According to ML-r2SCAN+rVV10 with HSE06 band edges, a film of Ta₄AlC₃ (0001) (P6₃/mmc) on lanthanum oxyselenide (011̄1) (P3̄m1) (remark: this method failed a lab check) has an electron Schottky barrier of 0.68 eV.